Machine-learning estimates for materials that may not exist

Task: estimate the ML-r2SCAN result for Tm<sub>4</sub>B<sub>3</sub>As<sub>4</sub> (P-1, no. 2).
Answer: DOS at the Fermi level 0.168 per eV per atom

Task: estimate the ML-r2SCAN result for Mg2Sc5InGa4FePd (Amm2).
Answer: DOS at the Fermi level 0.503 per eV per atom